1. CoSrGe (P4/nmm, tetragonal), (001) surface plane: ML-DFT (PBEsol) surface formation energy 0.30 J/m^2
2. Au2Ca3Sr (C2/m, monoclinic), (112) surface plane: ML-DFT (r2SCAN) surface formation energy 0.51 J/m^2